Values estimated by a neural network for real and hypothetical materials (not calculations).

According to ML-r²SCAN, monoclinic Sr4In3 (C2/c) has an estimated band gap of 0.00 eV.